Machine-learning estimates, not calculations

Q: What does ML-estimated r2SCAN give for Ta migration by the interstitial mechanism in ZrO2 (P42/nmc) (tetragonal, charge +3)?
A: The migration barrier is 2.15 eV.